Estimates for ideal, clean interfaces

{"compound": "Li(110) on a Ba2ZrS4(110) substrate", "method": "ML-r2SCAN+rVV10", "remark": "this method failed a lab check: work of separation", "work per unit area to separate the interface into two free surfaces [J/m^2]": 1.07}
{"compound": "HfB12(111) on a BaCO3(100) substrate", "method": "ML-r2SCAN+rVV10", "remark": "this method failed a lab check: work of separation", "work per unit area to separate the interface into two free surfaces [J/m^2]": 0.97}
{"compound": "P-421m BaS3(100) on I41/a SrMoO4(101)", "method": "ML-r2SCAN+rVV10", "work per unit area to separate the interface into two free surfaces [J/m^2]": 0.54}
{"compound": "MgAu(110) on a Ta2C(01-11) substrate", "method": "ML-r2SCAN+rVV10", "work per unit area to separate the interface into two free surfaces [J/m^2]": 2.37}
{"compound": "RuB2(110) (ruthenium diboride type)/Hf(0001) interface", "method": "ML-r2SCAN+rVV10", "remark": "this method has passed no lab check, and failed one on pairs that react", "reversible work per unit area to separate the interface into two free surfaces [J/m^2]": 5.38}
{"compound": "I41/amd Mg2NF(001) on Fm-3m Li2Te(111)", "method": "ML-r2SCAN+rVV10", "work per unit area to separate the interface into two free surfaces [J/m^2]": 0.53}
{"compound": "BeS(110) on a cubic GeTe(110) substrate", "method": "ML-r2SCAN+rVV10", "work per unit area to separate the interface into two free surfaces [J/m^2]": 0.32}
{"compound": "Cr(110) on a Ti2N(210) substrate", "method": "ML-r2SCAN+rVV10", "work per unit area to separate the interface into two free surfaces [J/m^2]": 3.62}
{"compound": "ThSe(100) on a BaB2Se6(001) substrate", "method": "ML-r2SCAN+rVV10", "remark": "this method failed a lab check: work of separation", "work per unit area to separate the interface into two free surfaces [J/m^2]": 0.57}
{"compound": "Ti2InN(0001) on a SrAg5(10-10) substrate", "method": "ML-r2SCAN+rVV10", "work per unit area to separate the interface into two free surfaces [J/m^2]": 2.85}
{"compound": "La2SiO5(10-1) on a GaAsO4(01-12) substrate", "method": "ML-r2SCAN+rVV10", "work per unit area to separate the interface into two free surfaces [J/m^2]": 1.02}
{"compound": "Cu3Sn(001) on a CuCl(100) substrate", "method": "ML-r2SCAN+rVV10", "remark": "this method failed a lab check: work of separation", "work per unit area to separate the interface into two free surfaces [J/m^2]": 0.97}